Surrogate-model predictions

1. HfO2 (space group Pca21), nearest-neighbour configuration of As occupying one Hf site and one Si atom in place of a host Hf atom: surrogate HSE06 association energy for As_Hf(-3) + Si_Hf(-2) → As_Hf–Si_Hf(-5) 0.07 eV